README: all listed values are machine-learned estimates of what the stated method would give and should not be cited as calculations or measurements. Some random noise has been added.

Density functional theory with ML-r2SCAN+rVV10 puts the work of separation after relaxation for thallium(0001)/ditungsten carbide (111) with a sheet density of 3.4e14 Cl atoms per cm² between film and substrate (remark: this method has passed no lab check, and failed one on pairs that react) at 0.9 J m⁻².
Applied to an interface holding Zr at 11.2 atoms per nm² between molybdenum(110) and Mo-terminated strontium molybdate(IV) (001) (remark: this method has passed no lab check, and failed one on pairs that react), ML-r2SCAN+rVV10 gives the work of separation (relaxed separated slabs minus the joined interface, per unit area, with the impurity on its preferred side) as 3.6 J m⁻².
Density functional theory with ML-HSE puts the neutral-state binding energy for single-layer molybdenum diselenide containing substitutional Sc on the Mo site and a single Al adatom as nearest neighbours at 2.0 eV.
The entry for a layer of indium(101) on a substrate of rock salt-type tantalum nitride (110) with 12.9 atoms of S per square nanometre sandwiched between them (remark: not checked against measurements) records the ML-r²SCAN relaxed separation energy per unit area as 0.9 J m⁻².
ML-HSE predicts the E_bind (energy cost of separating the pair) for neutral defects for a defect pair of Pd in an interstitial position and Cl in an interstitial position in zinc blende GaP to be about 1.0 eV.
In the ML-r2SCAN+rVV10 description of lanthanum phosphate (010) coated with rhodium(001), with a sheet density of 3.5e14 N atoms per cm² at the boundary (remark: this method failed a lab check: a work of adhesion's change between two substrates), the relaxed interfacial work of separation is 0.61 J m⁻².
When an interface between palladium and silicon(110) containing an interstitial Ni atom (remark: an idealized interface) is treated with ML-r²SCAN, the segregation energy is -1.5 eV.
The ML-HSE value of the Eb for neutral pair from neutral constituents (isolated defects minus complex) for a vacancy on the Si sublattice adjacent to Ge-site As in zinc blende SiGe (F-43m, cubic, an ordered alloy) is 1.42 eV.
The defect binding energy (pair and separate parts all uncharged, positive means bound) for Ga substituting for W as a nearest neighbour of one H atom adsorbed on the sheet in single-layer tungsten diselenide, according to ML-HSE, is 1.6 eV.
For the $\mathrm{Au_{i}}$-$\mathrm{S_{i}}$ complex in zinc telluride (ZnTe), the ML-HSE association energy for neutral defects (energy released on pairing) is 1.2 eV.
Within ML-HSE, the pair stabilization energy (energy saved by combining two neutral defects into a neutral complex) for Te at a site normally held by S next to substitutional Hf on the Mo site in single-layer molybdenum disulfide comes to about 0.22 eV.
For a single As atom replacing Si at the buried interface of Ti2Pd3-covered silicon(001) (remark: an idealized interface), ML-r²SCAN gives the segregation energy (minimum dopant energy over interface sites minus its energy within the semiconductor) as about -0.7 eV.
The ML-HSE binding energy for neutral defects (energy cost of separating the pair) for substitutional Cu next to N at an interstitial site in diamond cubic Si is 1.31 eV.
Going by ML-r2SCAN+rVV10, the work of separation after relaxation for the copper(001)/vanadium nitride (110) stack with Ti at 0.18 monolayer coverage between the layers (remark: this method has passed no lab check, and failed one on pairs that react) should be 3.1 J m⁻².
Question: For rhenium(0001) deposited over 4.5e14 atoms/cm² of O on yttrium orthovanadate (100) (remark: this method failed a lab check: a work of adhesion's change between two substrates), what is the work of separation (relaxed, with the impurity staying on whichever surface gives the lower energy) in ML-r2SCAN+rVV10? Answer: about 0.9 J m⁻².
Modelling the Zn interstitial next to a H atom occupying a Si lattice site in zinc-blende SiGe (F$\bar{4}$3m, chemically ordered alloy) with ML-HSE, one finds that the pair binding energy (neutral pair from neutral constituents, positive if bound) is about 3.7 eV.
As for a substitutional Bi atom at an interface site in the europium/silicon(001) stack (remark: an idealized interface), the interface segregation energy (referenced to the dopant inside the semiconductor, negative if the best interface site attracts it) with ML-r²SCAN comes out at about -1.9 eV.
For cobalt(0001) in contact with rock salt-type tantalum nitride (110) across an interface containing 0.30 ML of Al (remark: this method has passed no lab check, and failed one on pairs that react), we find the ML-r2SCAN+rVV10 relaxed work of separation (cost per unit area of detaching the film, with the impurity on the more favourable face) to be 3.32 J m⁻².
